Task: estimate the ML-HSE06 hybrid DFT result for Gd$_{4}$I$_{2}$O$_{4}$Ru (space group C2).
Answer: estimated VBM–CBM gap 1.52 eV

Q: What does ML-r2SCAN meta-GGA give for the (102) surface plane of Ca-Na-Zn compound Ca$_{2}$NaZn (space group P4/mmm)?
A: The surface energy σ is 0.49 J m-2.

Q: What does ML-r2SCAN meta-GGA give for the calcium aluminum niobium oxide Ca$_{2}$AlNbO$_{6}$ (space group C2/m)?
A: The effective mass of holes is 1.87 m_e.

Q: What does ML-r2SCAN+rVV10 with HSE06 band edges give for Te on As's site in CaAs2 (space group Pc) (remark: further charges may be stable)?
A: The (+/0) thermodynamic transition level above the valence band edge is 0.65 eV.

Q: What does an ML model of a learned potential give for melt-quenched amorphous Te$_{79}$Ge$_{21}$?
A: The dens. is 5.38 g/cm3.

Task: estimate the ML-HSE06 hybrid DFT result for amorphous Y15Ge18Si4Se63 (remark: a learned potential made the glass).
Answer: estimated E$_{g}$ excluding tail states 2.51 eV

Q: What does ML-r2SCAN meta-GGA give for a neutral Mn vacancy in BaMnPH (space group P4/nmm) (Mn-rich)?
A: The defect formation energy is 2.23 eV.

Q: What does ML-r2SCAN meta-GGA give for a dilute Rh impurity in gold (space group P6$_{3}$/mmc)?
A: The ΔH$_{sol}$ (elemental solute reference) is 0.57 eV.

Task: estimate the ML-r2SCAN meta-GGA result for melt-quenched amorphous Se$_{47}$In$_{38}$As$_{15}$ (remark: a learned potential made the glass).
Answer: low-frequency dielectric constant 19.2

Task: estimate the ML-r2SCAN+rVV10 result for the rubidium neodymium zirconium telluride Rb$_{2}$Nd$_{2}$Zr$_{2}$Te$_{15}$ (space group Cm).
Answer: bulk modulus K 24.7 GPa

Task: estimate the ML-r2SCAN meta-GGA result for the (210) surface plane of actinium titanium oxide Ac$_{2}$TiO$_{5}$ (space group Pnma).
Answer: VBM depth below vacuum 5.67 eV

Task: estimate the ML-r2SCAN meta-GGA result for the Sr-Zn-Al compound SrZn$_{3}$Al$_{2}$ (space group Cmmm).
Answer: estimated VBM–CBM gap 0.00 eV

Q: What does ML-r2SCAN meta-GGA give for Hf15MoN17Br15 (space group Cc)?
A: The modulus of rigidity is 21.5 GPa.

Task: estimate the ML-r2SCAN meta-GGA result for Dy2MgS (space group R3m).
Answer: formation enthalpy -1.11 eV/atom

Q: What does ML-r2SCAN on a learned potential's paths give for interstitial Li (Li$_{i}$) diffusion in lithium indium diselenide (space group R$\bar{3}$m) (path: the easiest)?
A: The migration energy ΔE$_{m}$ is 0.32 eV.

Task: estimate the ML-r2SCAN+rVV10 result for melt-quenched amorphous ZrO$_{2}$-GeO$_{2}$-Al$_{2}$O$_{3}$ (molar ratio 72.6:22.1:5.3) (remark: a learned potential made the glass).
Answer: energy of formation ΔE$_{f}$ -3.21 eV/atom

Task: estimate the ML-r2SCAN meta-GGA result for the Al$_{2}$O$_{3}$–crystalline Cr$_{3}$ScN$_{4}$ interface (remark: a learned potential made the glass).
Answer: rigid work of separation 1.50 J m-2

Q: What does ML-r2SCAN with HSE06 band edges give for TiCu in contact with diamond(111) (remark: this method failed a lab check)?
A: The n-type SBH is 3.93 eV.

Task: estimate the ML-r2SCAN meta-GGA result for C$_{4}$Li$_{2}$O$_{4}$Pt (space group Imma).
Answer: effective mass of holes 1.19 m_e

Task: estimate the ML-r2SCAN+rVV10 result for MoSe$_{2}$ monolayer in contact with Cu(111).
Answer: unrelaxed W$_{sep}$ 0.91 J m-2

Task: estimate the ML-HSE06 + SOC result for the interface of In$_{0.375}$Al$_{0.625}$P$_{0.9375}$Sb$_{0.0625}$ with In$_{0.0625}$Al$_{0.125}$Ga$_{0.8125}$P$_{0.875}$Sb$_{0.125}$, coherently strained to (001)-oriented Si$_{0.03125}$Ge$_{0.96875}$ (remark: this method failed a lab check).
Answer: valence band discontinuity ΔE$_{v}$ (positive if higher in the first layer) -0.39 eV

Q: What does ML-r2SCAN meta-GGA give for the (100) surface plane of copper gallium iridium iodide CuGa$_{15}$Ir$_{15}$I (space group Cm)?
A: The surface energy σ is 0.41 J m-2.

Task: estimate the ML-HSE06 + SOC result for the interface of Zn$_{x}$Mg$_{1-x}$S (x = 0.25) with Al$_{x}$Ga$_{1-x}$As (x = 0.9375), coherently strained to (001)-oriented GaAs (remark: this method failed a lab check).
Answer: valence band discontinuity ΔE$_{v}$ (positive if higher in the first layer) -1.92 eV

Q: What does ML-r2SCAN+rVV10 give for C$_{7}$H$_{11}$Cl$_{3}$O$_{2}$S (space group P$\bar{1}$)?
A: The effective mass of electrons is 6.0 m_e.